These calculated values have been blurred a little, so none is exact

Ga at a Si site paired with Ge substituting for Si in 4H-SiC (space group P63mc) was studied in approximate HSE06 (remark: Ga_Si–Ge_Si(+1) may not be converged; at or just beyond a band edge in HSE06), where its thermodynamic +1/0 level above the valence band equals -0.09 eV. The Hf_Y-V_O complex in bixbyite Y2O3 was studied in approximate HSE06, where its ε(+3/+2) − E_V equals 2.85 eV. Within approximate HSE06, La in place of one Hf atom paired with N substituting for O in baddeleyite-type HfO2 (remark: La_Hf–N_O(0) has rearranged away from the named sites; the host may rearrange around La_Hf–N_O(0)) is found to have a 0/-2 ionization level above the VBM of 2.03 eV. Within approximate HSE06, Sb at a Si site next to a Si interstitial in silicon (remark: Sb_Si–Si_i(+1) is lower with its parts further apart) is found to have a position of the +2/+1 level above the VBM of 0.69 eV. The nearest-neighbour configuration of one C atom in place of a host Al atom and Si substituting for Al in α-Al2O3 was studied in approximate HSE06, where its transition level above valence band (+2/+1) equals 4.32 eV. Within approximate HSE06, the C_P substitutional defect next to a single P atom replacing In in zinc-blende InP is found to have a 0/-1 level relative to the VBM of 1.57 eV.